# Estimates from a network trained on simulations for materials that may not exist

ML-r2SCANh run on Zn16RuSi15O48 [P1] finished: predicted band gap = 2.4 eV
ML-r²SCAN run on Sr3Ca11Ag13Au [R3m] finished: predicted band gap = 0.0 eV
ML-r²SCAN run on Na5InS4 (sodium indium sulfide) [Pmmn] finished: predicted band gap = 2.7 eV
ML-r2SCAN+rVV10 run on Cs3GeS3 [C2/m] finished: predicted band gap = 2.6 eV
ML-r²SCAN run on GaMoO2 (gallium molybdenum oxide) [P-1] finished: predicted band gap = 0.0 eV
ML-r2SCAN+rVV10 run on Ca-Nb-Ag-Rh compound Ca8NbAgRh [Cm] finished: predicted band gap = 0.0 eV
ML-r2SCAN+rVV10 run on KRbTl2Se2 [C2/m] finished: predicted band gap = 1.4 eV
ML-GGA-PBEsol run on Ac-Hf-Ga compound Ac2HfGa [P63/mmc] finished: predicted band gap = 0.0 eV
ML-r²SCAN run on LiNi2H3 (lithium nickel hydride) [I4/mmm] finished: predicted band gap = 0.0 eV
ML-r²SCAN run on La-Cu-Ga compound LaCu5Ga2 [Immm] finished: predicted band gap = 0.0 eV
ML-r²SCAN run on PdY2S5 (palladium yttrium sulfide) [P-1] finished: predicted band gap = 0.7 eV
ML-r²SCAN run on Ni26Pt5AuSnGe30B [Pm] finished: predicted band gap = 0.0 eV